Estimates, from a fitted model

# ML-estimated bandgap [electron volts]; ML-estimated bulk modulus K [GPa]; ML-estimated atomic volume [Å³ per atom]; ML-estimated thermal conductivity [W/(m K)]; ML-estimated melting point [K]
Ba1 Ge3 S9 Sn1 2.85, 31.7, 25.1, 0.8, 1125
Co0.2Al0.8Sb 0.71, 62, 24.9, 9, 1053
K7 Nb1 P4 1.58, 20.0, 31.7, 1.2, 1072
Zn0.85S0.8Ga0.15P0.2 2.76, 76, 19.84, 4.9, 1670
B15 Cs1 1.23, 158, 9.14, 51, 2316
Cd1 Sb2 Si1 0.99, 56, 29.2, 4.7, 824
Ag1 Nb1 Sb2 Se4 1.00, 34.2, 25.6, 0.9, 974
Rb2S2Te2O11 4.00, 29.4, 15.91, 1.1, 861
Cs0.2Rb0.8GeCl3 (P21/m) 3.90, 11.8, 31.4, 0.57, 504
Cs2SnI5.4Cl0.6 1.29, 10.5, 43.4, 0.37, 708
Cd0.4Hg2.6Se2Br2 2.19, 22.8, 28.9, 0.33, 740
C1 F1 Na1 O3 Sr1 6.38, 55, 14.34, 2.0, 1346
Ba2 Mg1 O8 S1 Ti1 3.70, 75, 14.09, 1.6, 1558
Mo0.26Ge0.74S1.1Se0.9 1.66, 20.9, 24.8, 2.5, 903
Cl6 Li2 Re1 2.12, 21.6, 21.9, 1.3, 690
B5 Ba1 Na1 Te9 1.53, 20.7, 28.0, 1.4, 941
Pd0.2Pt0.8Sb2S4 1.06, 33.3, 22.6, 1.9, 934
dysprosium trihydride 2.55, 89, 9.58, 6.5, 1400
Al0.02As0.98 0.87, 38.3, 22.8, 5.6, 835
Ge0.26Pb0.74Se 0.34, 46.6, 27.6, 0.79, 1103
Br2 H8 Mn1 N4 3.27, 21.7, 11.24, 1.6, 549
Ba2As1.1Sb0.9S5 1.94, 30.3, 27.6, 0.71, 1126
K8 O6 Pd1 1.53, 40.6, 19.21, 1.7, 1027
rhombohedral Li2 S6 W1 Zr1 (R3, No. 146) 1.70, 39.9, 20.2, 1.5, 1150
Li5AlSe3.6S0.4 3.65, 36.5, 19.47, 2.1, 1287
Al0.39Ga0.61As 1.93, 76, 22.6, 13, 1479
Cl2 Ta1 Te2 1.05, 32.6, 27.0, 1.8, 1038
PbTe0.98I0.02 0.32, 40.7, 33.3, 1.9, 1191
Al0.18Zn2.72Hg0.01N2 1.76, 151, 11.66, 5.7, 1571
B4 Ho2 O10 Sr1 6.60, 136, 10.92, 2.7, 1699
Ag2 Cd1 S4 Sn1 1.82, 51, 24.2, 1.0, 1163
Al3 Ge7 K3 Se20 2.40, 23.9, 27.1, 0.72, 928